Properties predicted by machine learning:

Crystal  Space group  Method  Static k value
monoclinic Sr₂O₄  C2/m, #12  ML-r2SCAN meta-GGA  9
tetragonal K₂SiH₅F  I4mm, #107  ML-r2SCAN meta-GGA  6.3
cubic AgSbS₂  Fd3̄m, #227  ML-r2SCAN and HSE06  113
rhombohedral NaMnO₅P  R3̄c, #167  ML-r2SCAN+U and HSE06  13